To the reader: each result here is what a machine-learned model estimates the named functional would give, not a calculation or measurement. Some random noise has been added.

Turning to Al on a host lattice site at the boundary between SiGe (001) and a film of HfC (rock salt) (remark: an idealized interface), the ML-predicted r²SCAN best-site segregation energy (interface minus semiconductor interior) amounts to -0.9 eV.
The ML-predicted r²SCAN result for the segregation energy (best interface site versus semiconductor bulk, negative values favour pile-up) of the MoSi₂ (MoSi2 type)/Ge (001) interface with an interstitial Sc atom (remark: an idealized interface) is -2.89 eV.
With ML-predicted HSE06, the complex binding energy for neutral defects (positive = bound) for a defect pair of substitutional Y and substitutional Mo in diamond cubic elemental silicon (Fd-3m, #227) is 2.5 eV.
Within ML-predicted HSE06, the binding energy (positive if they attract) (between neutral defects) for a defect pair of substitutional P on the O site and an interstitial Cr atom (P_O–Crᵢ) in anatase titanium dioxide (I4₁/amd) comes to 2.9 eV.
The work of adhesion (energy per area to part the interface into relaxed surfaces, leaving the impurity where the energy is lower) for Os (0001) on Ta₂C (011̄2) (anti-CdI2 type) with a sheet density of 6.6e14 N atoms per cm² trapped beneath the film (remark: not checked against measurements), according to ML-predicted r²SCAN, is 2.7 J m⁻².
The impurity-modified work of separation obtained with ML-predicted r²SCAN+rVV10 for the Nb (110)/Nb₂O₅ (111) (B-type pentoxide type) interface with B at a coverage of 1/4 ML (remark: this method failed a lab check: a work of adhesion's change between two substrates) is about 2.28 J m⁻².
The ML-predicted HSE06 data give the binding energy of the complex (> 0 is attractive) for neutral defects for the Br_Ge-Sb_Ge complex in germanium (Ge) as 1.2 eV.
The E_bind (neutral pair from neutral constituents, positive means attraction) for the S-Li pair (SSi–LiSi) in zincblende Si0.5Ge0.5 (ordered arrangement of the alloy atoms), according to ML-predicted HSE06, is 1.75 eV.
Entry for Cd on Zn's site next to interstitial H in ZnTe (F-43m): ML-predicted HSE06 binding energy (positive if they attract) (between neutral defects) = 0.8 eV.
The ML-predicted r²SCAN result for the segregation energy per atom (most stable interface position minus a position inside the semiconductor) of Mg on a host lattice site at the Ge (110) face beneath a layer of In (remark: an idealized interface) is -1.14 eV.
Our ML-predicted HSE06 estimate of the pairing energy for neutral pair from neutral constituents (energy cost of separating the pair) for beryllium on the calcium site paired with oxygen on the fluorine site in cubic CaF2 (Fm-3m) is 0.0 eV.
